Surrogate-model predictions.

C10H16Br4S (C2/c); ML-r2SCAN+rVV10 shifted to the HSE06 gap; long-wavelength refractive index: 1.84
CoGa2ZnN (P4/mmm); ML-r²SCAN; charge-current spin polarization P<sub>j</sub>: 23 %